Surrogate-model predictions

* 4H-SiC, Coᵢ–Bi_C: estimated HSE binding energy Eb (isolated defects minus complex) for EF = Ev + Eg/2 -0.23 eV